Properties predicted by machine learning for known or invented materials:

With ML-r2SCAN, we obtain for thiospinel LiTi2S4 (remark: without LO-TO splitting) an ω_max(Γ) of 403 cm⁻¹.